According to ML-DFT-r2SCAN, Ra3B3PN2O3 in Pnn2 has a formation energy of -2.03 eV/atom.

According to ML-DFT-r2SCAN, Ba3CoTa2O9 in P-3m1 has a hole mass of 6.0 m_e.

According to ML-r²SCAN+rVV10, Sr3Mn3S2O4 in Pmc21 (remark: without LO-TO splitting) has a highest zone-center phonon of 586 cm-1.

At the ML-DFT-r2SCAN level, Bi solute in Ag at 750 K shows a free energy of segregation to grain boundaries of -0.31 eV.

According to ML-r²SCAN+rVV10 with HSE06 band edges, S on Cd's site in HgCd3Te4 in I-42m (remark: further charges may be stable) has a transition level above valence band (0/-1) of 0.97 eV.

At the ML-DFT-r2SCAN level, Hf5Zr21BPtRh5 in I4 shows a formation energy of -0.38 eV/atom.

According to ML-DFT-r2SCAN, a (100) slab of YRhF6 in Fm-3m has an ionization potential of 7.30 eV.

At the ML-DFT-r2SCAN level, the a-Al2O3/crystalline Ta3ScN4 interface, with 4.5 O/nm² at the interface (remark: a learned potential made the glass; this method failed a lab check) shows an effective work function of 4.79 eV.

According to ML-r²SCAN+rVV10, glassy Ti0.54Ta0.18Hf0.15Zr0.13O2.09 (remark: a learned potential made the glass) has a density of 5.86 g/cm³.

According to ML-DFT-r2SCAN, LaAlO2 in R-3m has a formation energy of -2.91 eV/atom.

At the ML-DFT-r2SCAN level, Ag3Sb on AlN(0001) shows an interface energy of 1.89 J/m².

At the ML-r²SCAN+rVV10 with HSE06 band edges level, the ScVO4(100)/BaGeO3(001) interface shows a valence offset (film less substrate) of -0.08 eV.

According to ML-RPBE, a (100) slab of K2NaGaSb2 in Ibam has an adsorption energy of O by RPBE of 0.34 eV.

At the ML-r²SCAN+rVV10 level, InAl4As5 in P1 shows a mean lattice thermal conductivity with one isotope of each element at 300 K by the Boltzmann equation in r2SCAN of 23.3 W/(m K).

According to ML-r²SCAN+rVV10, C16H22Cl6F2N2Sn in P-1 has a hole mass of 10.3 m_e.

According to ML-r²SCAN+rVV10 with HSE06 band edges, the OsSb2(110)/PbS(100) interface has a valence offset (film less substrate) of -0.39 eV.

At the ML-r²SCAN+rVV10 level, amorphous S77Zn23 oxide (remark: a learned potential made the glass) shows a Young's modulus of 43.2 GPa.

According to ML-DFT-HSE06, Sc_Sn in SrSc2SnO6 in Pmmm (remark: further charges may be stable) has a transition level above valence band (0/-1) of 0.69 eV.

According to ML-r²SCAN+rVV10, the In(001)/SrS(100) interface (remark: this method failed a lab check) has a work of separation of 0.52 J/m².

At the ML-DFT-r2SCAN level, RhGa3 in Pnma shows a plasma frequency of 3.98 eV.

At the ML-r²SCAN+rVV10 with HSE06 band edges level, hexagonal C(0001) on top of MgGeAs2(001) (remark: this method failed a lab check) shows an electron barrier of 0.81 eV.

According to ML-r²SCAN+rVV10 with HSE06 band edges, 1L ZrS2 in contact with ZrSiTe (remark: this method failed a lab check) has an electron barrier of 0.29 eV.

According to ML-r²SCAN+rVV10 with HSE06 band edges, Ti4O5(100) on top of LiNbO2(0001) (remark: this method failed a lab check) has an electron barrier of 1.54 eV.

According to ML-DFT-r2SCAN, CsFeO2 in P213 (remark: without LO-TO splitting) has a highest zone-center phonon of 751 cm-1.